Machine-learning estimates, not calculations

Formula, Theory, Remark, W_sep [J/m²]
film of Hf(0001) on Ti-terminated Ti₂GaC(0001) (211 MAX structure), ML-predicted r²SCAN+rVV10, "this method has passed no lab check, and failed one on pairs that react", 4.2
MoC(101̄0) [P6̄m2] deposited on TaN(100) [Fm3̄m], ML-predicted r²SCAN+rVV10, -, 4.58